Surrogate-model predictions

{"compound": "h-BN", "space_group": "P6₃/mmc", "system": "germanium-for-boron substitution paired with a missing nitrogen atom (Ge_B–v_N)", "method": "ML-predicted DFT-HSE06", "binding energy of the complex for Ge_B (q = +1) + v_N (q = 0) -> (Ge_B-v_N) (q = +1) (energy released on pairing) [eV]": 3.47}
{"compound": "zinc-blende GaAs", "system": "nickel-for-gallium substitution paired with an oxygen-for-arsenic substitution (Ni_Ga–O_As)", "method": "ML-estimated DFT-HSE06", "binding energy of the complex for Ni_Ga (q = -1) + O_As (q = -1) -> (Ni_Ga-O_As) (q = -2) (energy released on pairing) [eV]": 0.24}
{"compound": "cubic GaSb", "space_group": "F4̄3m", "system": "migration of the tantalum interstitial, zinc-blende, +1 charge state", "method": "estimated DFT-r2SCAN", "migration barrier [eV]": 1.37}
{"compound": "C", "space_group": "Fd-3m", "system": "Bi on C's site next to interstitial Cl", "method": "ML-DFT-HSE06", "remark": "shallow levels aren't counted", "(-/2-) thermodynamic transition level below the conduction band edge [eV]": 0.2}